formula; symmetry; case; theory; remark; result
Ta(110) on a corundum-structured Ga₂O₃(0001) substrate; -; -; ML-r²SCAN+rVV10; this method failed a lab check; ideal work of separation (W_sep) 2.3 J m⁻²
Ca12Zn2Sn10Pd12Rh3; C2/m; -; ML-r2SCAN meta-GGA; -; bare plasma frequency ω_pl 3.2 eV
KTaO₃/NaNbO₃ heterojunction, coherently strained to (001)-oriented LaLu₀.₇₅Y₀.₂₅O₃; -; -; an ML model of a dielectric-dependent hybrid with spin–orbit coupling; this method failed a lab check; CBO (NaNbO₃ relative to KTaO₃) -0.5 eV
Ca₃Pd₄As₄ (calcium palladium arsenide); No. 47; -; ML-r2SCAN meta-GGA; -; predicted band gap 0.0 eV
Ca₃CrSe₅ (calcium chromium selenide); No. 193; (112̄0) face; ML-r2SCAN meta-GGA; -; vacuum work function 3.4 eV
Bi; No. 166; gold dissolved at low concentration; ML-r²SCAN+rVV10; -; solution energy referenced to the solute's elemental chemical potential 0.8 eV
Ta₅Mn₂Al₃Co₁₁Ru₃; No. 123; -; ML-r2SCAN meta-GGA; -; predicted band gap 0.0 eV
Nb₃Ni₉Bi₄Te₁₀ (niobium nickel bismuth telluride); No. 139; -; ML-r²SCAN+rVV10; -; bare plasma frequency ω_pl 2.4 eV
glassy W₀.₄₇Ti₀.₂₅Al₀.₂₁Sc₀.₀₇Ox; -; -; ML-r²SCAN+rVV10; a learned potential made the glass; ρ 4.9 g/cm3
Cr₂GeSeO₈; No. 65; -; ML-r²SCAN+U; without LO-TO splitting; maximum zone-center phonon frequency (no LO-TO splitting) 821 1/cm
glassy Al-Mg-O-N (cation ratio Al:Mg = 78:22, N/(N+O) = 0.19); -; -; ML-r²SCAN with HSE06's shift; "a learned potential made the glass; this method failed a lab check"; predicted optical gap E_opt from Tauc extrapolation 4.5 eV
TiMn₂Pt₉ intermetallic; No. 123; (1 1 3) face; ML-r2SCAN meta-GGA; -; vacuum work function 5.1 eV
Li₂HfAl intermetallic; No. 216; (1 0 0) face; ML-DFT (PBEsol); -; surface energy 1.2 J m⁻²
cubic KMnF₃(111) on a tetragonal CdZnTe₂(100) [zincblende (110)] substrate, coincidence cell 2; -; -; ML-r²SCAN+rVV10 with HSE06 band edges; -; VBO (KMnF₃ relative to CdZnTe₂) -1.5 eV
Co(0001) on a tetragonal zirconia-structured HfO₂(101) substrate; -; -; ML-r²SCAN+rVV10; this method failed a lab check; ideal work of separation (W_sep) 1.3 J m⁻²
Sr₂V(TaO₄)₃; No. 15; -; ML-r2SCAN meta-GGA; -; predicted band gap 3.1 eV